Machine-learning estimates, not calculations

Crystal, Theory, Remark, Work of separation W_sep [J m⁻²]
tetragonal BaS₃(100) covered by tetragonal WSi₂(101), ML-r2SCAN+rVV10, this method failed a lab check: work of separation, 1.51
R-3m PtCoO2(0001) on Pnma LaRhO3(110), ML-r2SCAN+rVV10, this method failed a lab check: work of separation, 3.12